Compound	Symmetry	Method	R2SCAN gap without the coupling [eV]
RbNa$_{2}$Bi$_{3}$Te$_{3}$S$_{3}$	C2/m, No. 12	ML-r2SCAN	1.34
Zr$_{8}$H$_{18}$N$_{8}$O$_{4}$S$_{2}$	P2$_{1}$/c, No. 14	ML-r2SCAN	0.83
BH13N3O6	P21	ML-r2SCAN	4.81
CaCsScS$_{3}$	Cmcm, No. 63	ML-r2SCAN	2.30
Rb$_{4}$La$_{6}$Si$_{3}$Tc$_{2}$Cl$_{18}$	P$\bar{3}$m1, No. 164	ML-r2SCAN	0.89
C$_{13}$H$_{13}$BrO$_{3}$Se	P$\bar{1}$, No. 2	ML-r2SCAN	3.32
LaTa$_{3}$B$_{3}$SbO$_{16}$	I$\bar{4}$m2, No. 119	ML-r2SCAN	3.58
Y$_{5}$InSe$_{8}$	I$\bar{4}$, No. 82	ML-r2SCAN	1.03
RaVO$_{2}$(NbO$_{4}$)	P2$_{1}$/c, No. 14	ML-r2SCAN	3.20
Sb$_{14}$PtBr$_{16}$	P$\bar{1}$, No. 2	ML-r2SCAN	1.32
sodium aluminium diphosphate	P2$_{1}$/c, No. 14	ML-r2SCAN	6.36
LiGa2Ag2PSe5S2	I-42m	ML-r2SCAN	1.59
Y$_{2}$Zn$_{2}$GaTe$_{8}$Au$_{3}$	I$\bar{4}$2m, No. 121	ML-r2SCAN	0.56
KBaPTe$_{4}$	Pnma, No. 62	ML-r2SCAN	0.51
GdBiP2Se2O5	I4/mmm	ML-r2SCAN	2.13
Si$_{7}$H$_{16}$N$_{2}$O$_{9}$	P2$_{1}$2$_{1}$2, No. 18	ML-r2SCAN	5.90
La$_{3}$Y$_{9}$S$_{12}$N$_{4}$	P1, No. 1	ML-r2SCAN	1.81
Sn$_{14}$H$_{13}$INb$_{2}$O$_{5}$	Cc, No. 9	ML-r2SCAN	0.98
Tl$_{2}$PtI$_{4}$Br$_{2}$	I4/mmm, No. 139	ML-r2SCAN	0.61
Mg$_{4}$Zn$_{2}$SO$_{9}$	Cmm2, No. 35	ML-r2SCAN	3.26
Sb$_{14}$PdBr$_{16}$	P$\bar{1}$, No. 2	ML-r2SCAN	1.25
lithium oxybromide	Pm$\bar{3}$m, No. 221	ML-r2SCAN	5.17
AgSbTe	Pnma, No. 62	ML-r2SCAN	0.15
Cs$_{2}$TiO$_{2}$S	P$\bar{1}$, No. 2	ML-r2SCAN	3.27